Machine-learning estimates, not calculations

{"compound": "Ta₂N(101̄0) [P3̄1m] on a HfO₂(001) [P4₂/nmc] substrate", "method": "ML-r²SCAN+rVV10", "remark": "this method failed a lab check: work of separation", "work of separation (WoS) [J/m^2]": 3.13}
{"compound": "P6/mmm YGa2(10-11) on Pm-3m ZrIr3(110)", "method": "ML-r²SCAN+rVV10", "work of separation (WoS) [J/m^2]": 4.39}
{"compound": "Sm₂O₂S(011̄1) [P3̄m1] on a MnSe(100) [Fm3̄m] substrate", "method": "ML-r²SCAN+rVV10", "work of separation (WoS) [J/m^2]": 1}
{"compound": "ZrB₂(112̄0) [P6/mmm] on a Ti₅Te₄(110) [I4/m] substrate", "method": "ML-r²SCAN+rVV10", "work of separation (WoS) [J/m^2]": 1.86}
{"compound": "Os(101̄0) [P6₃/mmc] on a CrSb(101̄0) [P6₃/mmc] substrate", "method": "ML-r²SCAN+rVV10", "work of separation (WoS) [J/m^2]": 3.68}
{"compound": "Nb(110) [Im3̄m] on a SrTe(100) [Fm3̄m] substrate", "method": "ML-r²SCAN+rVV10", "remark": "this method failed a lab check: work of separation", "work of separation (WoS) [J/m^2]": 1.11}
{"compound": "Ni₂Si(101) [Pnma] on a TiTc(111) [Pm3̄m] substrate", "method": "ML-r²SCAN+rVV10", "work of separation (WoS) [J/m^2]": 4.54}
{"compound": "I4/m Ti4O5(100) on Cmc21 Rb2Se3(110)", "method": "ML-r²SCAN+rVV10", "remark": "this method failed a lab check: work of separation", "work of separation (WoS) [J/m^2]": 1.24}
{"compound": "Pd₃Sn(110) [Pm3̄m] on a Pd₄S(100) [P4̄2₁c] substrate", "method": "ML-r²SCAN+rVV10", "work of separation (WoS) [J/m^2]": 3.08}
{"compound": "HfO₂(101) (tetragonal zirconia type)/NiAl(110) interface", "method": "ML-r²SCAN+rVV10", "remark": "this method failed a lab check: a work of adhesion's change between two substrates", "interfacial cleavage energy [J/m^2]": 0.95}
{"compound": "Pm-3m YAg(110) on P-3c1 Mg4Ta2O9(0001)", "method": "ML-r²SCAN+rVV10", "remark": "this method failed a lab check: work of separation", "work of separation (WoS) [J/m^2]": 1.16}
{"compound": "Fd-3m TiW(100) [bcc (100)] on Pnma TiSi(210)", "method": "ML-r²SCAN+rVV10", "work of separation (WoS) [J/m^2]": 3.34}
{"compound": "Cr₂AlC(101̄0) [P6₃/mmc] on an IrSi(101) [Pnma] substrate", "method": "ML-r²SCAN+rVV10", "work of separation (WoS) [J/m^2]": 2.48}
{"compound": "TiSi₂(010) [Fddd] on a GaSb(110) [F4̄3m] substrate", "method": "ML-r²SCAN+rVV10", "remark": "this method failed a lab check: work of separation", "work of separation (WoS) [J/m^2]": 1.37}
{"compound": "Hf₃Al₃C₅(0001) [P6₃/mmc] on a ZrNi₃(0001) [P6₃/mmc] substrate", "method": "ML-r²SCAN+rVV10", "work of separation (WoS) [J/m^2]": 3.27}
{"compound": "V₃B₄(001) [Immm] on a MoC(101̄0) [P6̄m2] substrate", "method": "ML-r²SCAN+rVV10", "work of separation (WoS) [J/m^2]": 7.07}